Machine-learning estimates, not calculations

Formula	Functional	Remark	Work of separation [J/m²]
cubic Fe(100)/rhombohedral Al2O3(0001)	ML-predicted r²SCAN+rVV10	this method failed a lab check: work of separation	1.2
cubic TaC(100)/trigonal SiTe2(0001)	ML-predicted r²SCAN+rVV10	-	1.1